Machine-learning estimates, not calculations

Task: estimate the surrogate HSE result for the complex formed by barium incorporated on the hafnium sublattice and scandium incorporated on the hafnium sublattice (BaHf–ScHf) in ferroelectric orthorhombic hafnia.
Answer: E_bind (neutral defects, > 0 is attractive) 0.84 eV

Q: What does ML-estimated HSE give for Mn on Ga's site next to S on O's site in InGaZnO4 (P2/m) (an ordered alloy)?
A: The E_bind ((Mn_Ga–S_O)[+1] from Mn_Ga[+1] + S_O[0], > 0 is attractive) is 0.24 eV.

Q: What does ML-predicted HSE give for the complex formed by tellurium incorporated on the oxygen sublattice and zirconium incorporated on the silicon sublattice (TeO–ZrSi) in disilicon dinitride oxide (Si₂N₂O) (Cmc2₁)?
A: The E_bind ((Te_O–Zr_Si)[+1] from Te_O[+1] + Zr_Si[0], > 0 is attractive) is 1.01 eV.

Q: What does ML-HSE give for the complex formed by molybdenum incorporated on the aluminum sublattice and selenium incorporated on the oxygen sublattice (MoAl–SeO) in rhombohedral perovskite LAO?
A: The E_bind (Fermi level at the valence band maximum, > 0 is attractive) is -1.75 eV.

Q: What does ML-estimated HSE give for the complex formed by lithium incorporated on the gallium sublattice and a nitrogen interstitial (Li_Ga–Nᵢ) in wurtzite gallium nitride?
A: The E_bind (Fermi level at the conduction band minimum, > 0 is attractive) is 0.46 eV.

Q: What does surrogate HSE give for B on Si's site next to Hf on Si's site in zinc-blende SiGe (F-43m) (an ordered alloy)?
A: The E_bind (Fermi level at the valence band maximum, > 0 is attractive) is 0.14 eV.

Q: What does ML-predicted HSE give for the complex formed by aluminum incorporated on the gallium sublattice and arsenic incorporated on the oxygen sublattice (AlGa–AsO) in monoclinic gallium(III) oxide?
A: The E_bind ((Al_Ga–As_O)[+3] from Al_Ga[0] + As_O[+3], > 0 is attractive) is 0.06 eV.

Q: What does ML-HSE give for the complex formed by interstitial lithium and interstitial lithium (Liᵢ–Liᵢ) in rutile titanium dioxide (P4₂/mnm)?
A: The E_bind (Fermi level at the host's own trapped hole's level, > 0 is attractive) is 0.03 eV.

Q: What does ML-predicted HSE give for the complex formed by copper incorporated on the silicon sublattice and niobium incorporated on the silicon sublattice (CuSi–NbSi) in α-quartz silica (P3₂21)?
A: The E_bind ((Cu_Si–Nb_Si)[+1] from Cu_Si[0] + Nb_Si[+1], > 0 is attractive) is 0.85 eV.

Q: What does ML-estimated HSE give for the complex formed by hafnium incorporated on the zinc sublattice and sulfur incorporated on the oxygen sublattice (HfZn–SO) in wurtzite zinc oxide (P6₃mc)?
A: The E_bind (Fermi level at the valence band maximum, > 0 is attractive) is -0.41 eV.

Task: estimate the surrogate HSE result for the complex formed by magnesium incorporated on the tin sublattice and phosphorus incorporated on the tin sublattice (MgSn–PSn) in rutile tin dioxide.
Answer: E_bind ((Mg_Sn–P_Sn)[-1] from Mg_Sn[-2] + P_Sn[+1], > 0 is attractive) 1.22 eV

Q: What does surrogate HSE give for the complex formed by tellurium incorporated on the oxygen sublattice and interstitial hydrogen (Te_O–Hᵢ) in bixbyite indium(III) oxide?
A: The E_bind (Fermi level at the host's own trapped hole's level, > 0 is attractive) is -1.57 eV.